NaTlS2 (space group P42/nmc, #137) was studied in ML-r²SCAN+rVV10, where its effective hole mass equals 1.13 m_e. Within ML-r²SCAN+rVV10, C8H10O4 (space group P-31m, #162) is found to have an effective hole mass of 4.6 m_e.